crystal & symmetry & case & functional & remark & result \\
\hline
ErGaS3 & Pna21 & at 300 K & ML-r2SCAN & - & isotopically pure lattice thermal conductivity 2.2 W/m·K \\
orthorhombic Zr₃SnN & Cmcm & (130) surface plane & ML-r2SCAN & - & adsorption energy E_ads of F at the r2SCAN level -2.9 eV \\
film of WC(10-10) (P-6m2) on InGaZnO₄(11-20) (R3m) & - & - & ML-r2SCAN+rVV10 with HSE06 band edges & this method failed a lab check & Schottky barrier to the conduction band 0.2 eV \\
tetragonal Sb₂OSe₂ & P4/nmm & (001) surface plane, from the bulk band edges & ML-r2SCAN+rVV10 & - & valence band maximum below the vacuum level 4.7 eV \\
1L ZrSe₂ contacted by Ir(100) & - & - & ML-r2SCAN+rVV10 with HSE06 band edges & this method failed a lab check & Schottky barrier to the conduction band 0.5 eV \\
Y4Se3S3 & Pmc21 & S and Se on each other's sites, charge: 0 & ML-r2SCAN+rVV10 & - & ΔE for site exchange of a nearby atom pair 0.0 eV \\
triclinic Sr₇Sc₈FeRh₈O₃₂ & P-1 & - & ML-r2SCAN, quasi-harmonic to first order & - & average linear CTE at 300 K (r2SCAN) 8 ppm/°C \\
monoclinic BaY₂Am₃ScP₄O₂₀ & P2₁ & - & ML-r2SCAN & - & static dielectric constant κ 14 \\
film of ZrAg on c-BN(110) & - & - & ML-r2SCAN with HSE06 band edges & this method failed a lab check & Schottky barrier to the conduction band 3.0 eV \\
P63/mmc Ti(0001) on Pnnm RuSb2(010) & - & - & ML-r2SCAN+rVV10 with HSE06 band edges & this method failed a lab check & Schottky barrier to the conduction band -0.1 eV \\
a-SiO₂/a-HfO₂ interface with Ta–Rb oxide interlayer (cation ratio 75:25) & - & - & ML-r2SCAN & a learned potential made the glass; this method failed a lab check; the HfO2 is largely crystalline & Vth change -0.81 V \\
orthorhombic SrCdSnSe₄ & Ama2 & - & ML-r2SCAN+rVV10 & - & isotopically pure average lattice thermal conductivity at 300 K (r2SCAN, BTE) 1.0 W/m·K \\
rhombohedral Sr₃Gd₄O₉ & R3 & (02-27) surface plane & ML-r2SCAN & - & valence band maximum below the vacuum level 3.9 eV \\
orthorhombic Pd₅Zn₂Al & Pbam & (110) surface plane & ML-r2SCAN & - & work function φ 4.5 eV \\
P21/m NbSe3(001) on Fm-3m CeO2(110) & - & - & ML-r2SCAN+rVV10 & this method failed a lab check & interface separation energy 0.5 J/m² \\
hexagonal AlTi₃N₄ & P6₃/mmc & (10-11) surface plane & ML-r2SCAN & - & work function φ 3.6 eV \\